1. LiTiPd6 (P4/mmm): ML-DFT (r2SCAN) energy of formation -0.49 eV/atom
2. rutile-type MgF2 (100)/Au (001) interface: ML-r2SCAN+rVV10 with HSE06 band edges electron barrier 3.06 eV
3. single-layer Bi2Se3 supported on Co (10-10): ML-r2SCAN+rVV10 with HSE06 band edges (remark: this method failed a lab check) electron barrier -0.58 eV
4. SnBiAsTe (R3m): ML-DFT (r2SCAN) phonon-limited resistivity at 300 K 73 μΩ cm